Rough figures, taken from calculations and perturbed at random

Crystal & Symmetry & System & Method & Result \\
\hline
β-Ga2O3 & C2/m & Hf on Ga's site next to In on Ga's site & approximate HSE06 & complex binding energy (Fermi level at the conduction band minimum, energy cost of separating the pair) -0.08 eV \\
quartz (silica) & P3_221, trigonal & Mg_{Si}-Na_{i} pair & approximate HSE06 & complex binding energy (Mg_{Si}^-1 + Na_{i}^+1 → (Mg_{Si}–Na_{i})^0, energy cost of separating the pair) 1.65 eV \\